Machine-learning estimates, not calculations

Within surrogate HSE06, the complex formed by a vanadium interstitial and substitutional iron on the gallium site in monoclinic gallium oxide is found to have an association energy (energy released on pairing) for Fe_Ga× + vanadium_i••• ⇌ (Fe_Ga–vanadium_i)••• of 0 eV.
Within surrogate HSE06, Ag on Al's site next to C on Al's site in alpha-Al2O3 in R-3c (remark: shallow levels aren't counted) is found to have a triple donor level (+3/+2) above E_v of 0.12 eV.